# Learned estimates of DFT results for materials that may not exist (not simulated directly)

compound, symmetry, system, theory, remark, result
BaHgPuTe4, Ama2, (110) surface, ML-r²SCAN+rVV10, -, surface energy per unit area 0.42 J/m²
gallium antimonide/AlAs0.1875Sb0.8125 interface on a (110) InAs substrate, -, -, ML-HSE06 + SOC, this method failed a lab check, valence band offset of GaSb with respect to AlAs0.1875Sb0.8125 0.57 eV
Ir2Mo3O12, Ia-3d, -, ML-r²SCAN+U, -, modulus of rigidity (G) 27.3 GPa
Zn2Au2MgSr, P-3m1, -, ML-r²SCAN, -, Drude plasma frequency 5.90 eV
tetragonal iridium oxide (100) on a cubic cobalt disilicide (110) substrate, -, -, ML-r²SCAN+rVV10, this method failed a lab check, ideal work of separation (W_sep) 3.76 J/m²
monolayer PtTe2 on Pt(100), -, -, ML-r²SCAN+rVV10, -, unrelaxed interfacial cleavage energy 2.09 J/m²
Al(OH)2F·2H2O, C2/c, -, ML-r²SCAN+rVV10, -, E_form -1.73 eV/atom
Ni2Ca2Ge3CO12, Cmc2_1, (310) surface, an ML model of the study of adsorption in HSE06+D4 (starting from r²SCAN's structures), -, sulfur adsorption energy E_ads at the HSE06-D4 level -0.14 eV
Mn, Fm-3m, dilute solid solution of phosphorus, ML-r²SCAN, -, heat of solution ΔH_sol from the pure element -0.69 eV
"non-crystalline Fe-B-Ta-Co (22 at.% B, 17 at.% Ta and 13 at.% Co, balance Fe)", -, -, ML-r²SCAN, a learned potential made the glass; the modulus is about 15% above a fully relaxed glass's, modulus of elasticity in tension 184 GPa
Ag3Cr4Hf3NaSe14, R3, hydrogen interstitial (H_i), "an ML model of the study of a defect (r²SCAN, against HSE06's band edges)", further charges may be stable, "defect formation energy (DFE) with EF at the center of the band gap, under defect-favoring growth conditions 1.43 eV"
amorphous Si64Ta26B10 at 2.239 g/cm³, -, -, ML-r²SCAN+rVV10, a learned potential made the glass, energy of formation 0.12 eV/atom